Machine-learning estimates, not calculations

At the ML-estimated r2SCAN+rVV10 level, the B2 YbIn(100)/trigonal Ho2O2Se(01-11) interface (remark: this method failed a lab check: work of separation) shows an interface separation energy of 1.67 J m-2. At the ML-estimated r2SCAN+rVV10 level, the B2 LiTl(110)/face-centered cubic rhodium(110) interface shows an interface separation energy of 3.13 J m-2. According to ML-estimated r2SCAN+rVV10, the body-centered cubic vanadium(110)/pyroxene-type BiGaO3(001) interface (remark: this method failed a lab check: work of separation) has an interface separation energy of 2.73 J m-2. At the ML-estimated r2SCAN+rVV10 level, the orthorhombic zinc orthostannate (001) [spinel (100)]/cubic gallium antimonide (100) interface shows an interface separation energy of 1.51 J m-2. At the ML-estimated r2SCAN+rVV10 level, the cubic barium stannate (100)/half-Heusler niobium iron antimonide (100) interface shows an interface separation energy of 2.43 J m-2. According to ML-estimated r2SCAN+rVV10, P63/mcm Zr5Ge3(10-10) on Immm Na2PtO2(001) (remark: this method failed a lab check: work of separation) has an interface separation energy of 2.12 J m-2. According to ML-estimated r2SCAN+rVV10, the tetragonal niobium arsenide (101)/trigonal Co2AlSi2(0001) interface has an interface separation energy of 2.28 J m-2. According to ML-estimated r2SCAN+rVV10, the cubic lead fluoride (111)/rhombohedral copper gallium oxide (01-12) interface has an interface separation energy of 0.81 J m-2.